Estimated by a model fitted to DFT

compound & theory & remark & work of separation [J/m²] \\
\hline
hexagonal MoTe$_2$(0001) deposited on orthorhombic LaOS(201) & ML-predicted r2SCAN+rVV10 & - & 0.34 \\
hcp Er(10$\bar{1}$0) deposited on hexagonal MoN(10$\bar{1}$0) & ML-predicted r2SCAN+rVV10 & - & 3.93 \\
Pmmn Ag3Sn(001) on C2/m TaSb2(20-1) & ML-predicted r2SCAN+rVV10 & - & 1.25 \\
Zn(0001) on a polar orthorhombic hafnia-structured HfO$_2$(210) substrate & ML-predicted r2SCAN+rVV10 & this method failed a lab check: a work of adhesion's change between two substrates & 0.83 \\
cubic CsBr(110) deposited on tetragonal CdSiAs$_2$(101) & ML-predicted r2SCAN+rVV10 & - & 0.37 \\
cubic LaB$_6$(111) deposited on rhombohedral B$_{13}$C$_2$(01$\bar{1}$2) & ML-predicted r2SCAN+rVV10 & - & 2.92 \\
B2 VTc(110) deposited on tetragonal MgH$_2$(110) & ML-predicted r2SCAN+rVV10 & this method failed a lab check: work of separation & 2.18 \\
Im-3m Nb(110) on P-3m1 Ag2BaS2(10-11) & ML-predicted r2SCAN+rVV10 & this method failed a lab check: work of separation & 2.12 \\
fcc Th(110) deposited on antiperovskite K$_3$AuO(100) & ML-predicted r2SCAN+rVV10 & this method failed a lab check: work of separation & 1.47 \\
orthorhombic ZnSiN$_2$(010) deposited on monoclinic BiVO$_4$(010) & ML-predicted r2SCAN+rVV10 & - & 2.11 \\
La(001) on a NaF(001) substrate & ML-predicted r2SCAN+rVV10 & this method failed a lab check: a work of adhesion's change between two substrates & 0.36 \\
orthorhombic Sr$_2$Si(001) deposited on rhombohedral KBrO$_3$(11$\bar{2}$0) & ML-predicted r2SCAN+rVV10 & - & 1.11 \\